Crystal, Space group, Functional, Estimated band-gap energy (incl. SOC) [eV]
monoclinic SrMg₃Hf₄O₁₂, "Pm, no. 6", ML-r²SCAN, 4.98
Li3IBr2, Imm2, ML-HSE, 5.17
elpasolite-type Cs₂KBiBr₆, -, ML-HSE, 3.29
Heusler MgPd₂In, -, ML-r²SCAN, 0.00
monoclinic Mo₄Al₁₇, "C2/c, no. 15", ML-r²SCAN, 0.00
tetragonal Ba₂ZnBiN, "P4/mmm, no. 123", ML-r²SCAN, 0.00
tetragonal Rb₄PbSnGe₂, "I4̄, no. 82", ML-r2SCAN+rVV10, 0.90
tetragonal LaRh₂Si, "I4/mmm, no. 139", ML-r²SCAN, 0.00